formula & space group & theory & hole density of states mass [m_e] \\
\hline
Ca2Gd2O5 & P4/mbm & ML-r2SCAN meta-GGA & 2.69 \\